Estimates for ideal, clean interfaces

When the Ga(010)–Hf-terminated SrHfO3(101) interface is calculated with ML-r2SCAN+rVV10 (remark: this method failed a lab check: a work of adhesion's change between two substrates), the work of separation (WoS) is 0.86 J/m2.
When the Al(111)–Si2N2O(110) interface is calculated with ML-r2SCAN+rVV10 (remark: this method failed its lab check), the work of separation (WoS) is 1.68 J/m2.
We ran ML-r2SCAN+rVV10 on cubic BaMoO3(110)/cubic Sc3InN(110) and found that its work of interfacial separation is 1.94 J/m2.
We ran ML-r2SCAN+rVV10 on R-3m Bi2Se3(0001) on I222 Ag2BaSnS4(010) and found that its work of interfacial separation is 0.24 J/m2.
We ran ML-r2SCAN+rVV10 on rhombohedral Ni3Se2(10-11)/orthorhombic Ba5Sb4(100) (remark: this method failed a lab check: work of separation) and found that its work of interfacial separation is 1.07 J/m2.
When trigonal SiTe2(01-11)/monoclinic BiO2(100) is calculated with ML-r2SCAN+rVV10 (remark: this method failed a lab check: work of separation), the work of interfacial separation is 0.21 J/m2.
When body-centered tetragonal In(001)/cubic Mo3Ge(100) is calculated with ML-r2SCAN+rVV10, the work of interfacial separation is 2.71 J/m2.
We ran ML-r2SCAN+rVV10 on tetragonal PdHg(101)/rhombohedral GaF3(10-14) (remark: this method failed a lab check: work of separation) and found that its work of interfacial separation is 0.59 J/m2.